Neural-network predictions for known or invented materials (not calculations).

Compound & Method & Remark & Estimated Tauc optical gap [eV] \\
\hline
amorphous Zr44Lu36Hf20 oxide & ML-r2SCAN with HSE06's shift & a learned potential made the glass; this method failed a lab check & 5.24 \\
amorphous antimony-sulfur (40 at.% Sb and 60 at.% S) & ML-r2SCAN with HSE06's shift & a learned potential made the glass; this method failed a lab check & 1.82 \\
amorphous Bi–Ge–Se (55 at.% Bi, 14 at.% Ge and 31 at.% Se) & ML-r2SCAN with HSE06's shift & a learned potential made the glass; this method failed a lab check & 0.68 \\
amorphous B$_{0.61}$Ca$_{0.39}$O$_x$ & ML-r2SCAN with HSE06's shift & a learned potential made the glass; this method failed a lab check & 6.71 \\
amorphous Mg$_{0.58}$Sc$_{0.21}$Ti$_{0.21}$O$_x$ & ML-r2SCAN with HSE06's shift & a learned potential made the glass; this method failed a lab check & 4.59 \\
amorphous P71Ti29 oxide & ML-r2SCAN with HSE06's shift & a learned potential made the glass; this method failed a lab check & 4.21 \\
amorphous Ga–Ge–Se (4 at.% Ga, 26 at.% Ge and 70 at.% Se) & ML-r2SCAN with HSE06's shift & a learned potential made the glass; this method failed a lab check & 1.65 \\
amorphous Hf28Se37Te35 & ML-r2SCAN with HSE06's shift & a learned potential made the glass; this method failed a lab check & 1.46 \\